Surrogate-model predictions

A Co atom at an interstitial site beside P on the O site in ferroelectric orthorhombic HfO2 was studied in ML-predicted HSE06, where its binding energy (positive if they attract) (between neutral defects) equals 2.71 eV.